At the ML-DFT (r2SCAN) level, Zr3SnO8 [P-43m] shows a magnitude of the hydrostatic piezoelectric coefficient dh of 0.00 pC/N.

According to ML-DFT (r2SCAN), GaSc₃S₆ [Cmc2₁] has a magnitude of the hydrostatic piezoelectric coefficient dh of 1.18 pC/N.

According to ML-r2SCAN+rVV10 and r2SCAN, Be₂CdMgSe₄ [I4̄2m] has a magnitude of the hydrostatic piezoelectric coefficient dh of 0.02 pC/N.

According to ML-PBEsol+U, ScBa₂SbO₆ [R3] has a magnitude of the hydrostatic piezoelectric coefficient dh of 3.41 pC/N.

At the ML-r2SCAN+rVV10 and r2SCAN level, Bi₇Ni₈MnY₈ [F4̄3m] shows a magnitude of the hydrostatic piezoelectric coefficient dh of 0.00 pC/N.

At the ML-DFT (r2SCAN) level, BiTa7O19 [P-6c2] shows a magnitude of the hydrostatic piezoelectric coefficient dh of 0.05 pC/N.

At the ML-DFT (r2SCAN) level, cesium perchlorate [F4̄3m] shows a magnitude of the hydrostatic piezoelectric coefficient dh of 0.05 pC/N.

At the ML-DFT (r2SCAN) level, BaB₅O₇F₃ [Cmc2₁] shows a magnitude of the hydrostatic piezoelectric coefficient dh of 6.39 pC/N.